# Machine-learning estimates for real and hypothetical materials (not first-principles results)

ML-DFT-r2SCAN run on (1 3 0) orthorhombic SrLaIn4 surface in No. 44 finished: specific surface energy = 0.73 J/m2
ML-r2SCAN+U run on tetragonal ordered CeOI0.5Br0.5 in No. 99 (remark: without LO-TO splitting) finished: ω_max(Γ) = 428 cm⁻¹
ML-r2SCAN+rVV10 run on Ni (100) contact to ML MoSi2N4 finished: unrelaxed work of adhesion = 0.80 J/m2
ML-r2SCAN with HSE06 band edges run on BP (001) with a ScCu overlayer (remark: this method failed a lab check) finished: ΦBn = 0.71 eV
ML-r2SCAN and r2SCAN+rVV10 run on hexagonal FrNpS2 in No. 194 finished: static relative permittivity = 12.8
ML-r2SCAN with HSE06 band edges run on BeSnAs2 in I-42d, Ge on As's site, in the growth that favours it most (remark: further charges may be stable) finished: defect formation energy E^f for a mid-gap Fermi level = 0.73 eV
ML-r2SCAN+rVV10 with HSE06 band edges run on NiAl(110) on PbO(001) (litharge structure) finished: ΦBn = 0.83 eV
ML-DFT-PBEsol run on rhombohedral RbNa8Br in No. 160 finished: electrical resistivity at 300 K = 9.7 micro-ohm cm